Estimates for ideal, clean interfaces

We ran surrogate r²SCAN+rVV10 on the Sn(101) (I4₁/amd)/TlF₃(010) (Pnma) interface (remark: this method failed a lab check: work of separation) and found that its work of separation W_sep is 2.26 J/m².
When the TaGe₂(0001) (P6₂22)/YGa₂(112̄0) (P6/mmm) interface is calculated with surrogate r²SCAN+rVV10, the work of separation W_sep is 2.84 J/m².
When the AgCl(100) (Fm3̄m)/ZnS(110) (F4̄3m) interface is calculated with surrogate r²SCAN+rVV10, the work of separation W_sep is 0.47 J/m².
We ran surrogate r²SCAN+rVV10 on the SrGa₄(101) (I4/mmm)/PaAs(100) (Fm3̄m) interface and found that its work of separation W_sep is 1.43 J/m².
When Fm-3m Pb(100) on Pnnm CuSe2(101) is calculated with surrogate r²SCAN+rVV10, the work of separation W_sep is 0.72 J/m².
When the KErS₂(101̄4) (R3̄m)/LaOBr(001) (P4/nmm) interface is calculated with surrogate r²SCAN+rVV10, the work of separation W_sep is 0.47 J/m².
We ran surrogate r²SCAN+rVV10 on the V₃Ge(100) (Pm3̄n)/BaSnO₃(100) (Pm3̄m) interface (remark: this method failed a lab check: work of separation) and found that its work of separation W_sep is 2.76 J/m².
When R-3m RbErO2(10-14) on R-3m BaNiF6(10-10) is calculated with surrogate r²SCAN+rVV10, the work of separation W_sep is 1.19 J/m².
We ran surrogate r²SCAN+rVV10 on R-3c Al2O3(0001) on P-4m2 AlInAs2(100) [zincblende (110)] and found that its work of separation W_sep is 0.85 J/m².
When P-3m1 SiTe2(10-10) on C2/m As2Te3(001) is calculated with surrogate r²SCAN+rVV10 (remark: this method failed a lab check: work of separation), the work of separation W_sep is 0.21 J/m².
We ran surrogate r²SCAN+rVV10 on the IrO₂(100) (P4₂/mnm)/RbLaO₂(101̄4) (R3̄m) interface (remark: this method failed a lab check: work of separation) and found that its work of separation W_sep is 1.09 J/m².
We ran surrogate r²SCAN+rVV10 on Fm-3m Li2Se(111) on R-3c Al2O3(0001) and found that its work of separation W_sep is 1.39 J/m².